## YMn4Ag2 (No. 58)
ML-r2SCAN results
bulk modulus K: 75 GPa

## La2Ta2C2Bi (No. 194)
ML-r2SCAN results
bulk modulus K: 111 GPa

## CaPdPtO6 (No. 149)
ML-r2SCAN results
bulk modulus K: 111 GPa

## Ca2ZrO4 (No. 91)
ML-r2SCAN results
bulk modulus K: 121 GPa